compound & space group & functional & shear modulus of elasticity [GPa] \\
\hline
Hf31C16N16 & R3m & ML-r2SCAN & 194 \\
Al₃Ta₅Y₇B₃C & P6₃/mcm & ML-r2SCAN & 65 \\
Mn₂Pd₂Am₃Ba₂O₁₂ & I4/mmm & ML-r2SCAN+U & 68 \\
Sc₆GeSe₄ & C2/m & ML-r2SCAN & 43.9 \\
RhNb₂S₆ & C2/m & ML-r2SCAN+rVV10 & 26.6 \\
double perovskite NbScCa₂O₆ & - & ML-r2SCAN+U & 98 \\
CuGaMgYGe₂ & P3̄m1 & ML-r2SCAN & 42.5 \\
RhLiK₂Br₆ & P3̄m1 & ML-r2SCAN+rVV10 & 8.4 \\
Zn₃Mg₈SrTe₃S₉ & P4̄m2 & ML-r2SCAN+rVV10 & 21.0 \\
YNi₇H₄Pd₁₂ & I4/mmm & ML-r2SCAN & 59 \\
KScS₂O₈ & P3̄m1 & ML-r2SCAN & 23.3 \\
InBa₂PN₄ & Pmn2₁ & ML-r2SCAN & 34.7 \\
Pt8In2Sb & P4/mmm & ML-r2SCAN & 66 \\
Fe₂YO₅ & P1̄ & ML-r2SCAN+U & 64 \\
Ca3Np2MnNi3O3 & R-3m & ML-r2SCAN & 51 \\
Co₅Fe₃AlPa & P4/nmm & ML-r2SCAN & 76 \\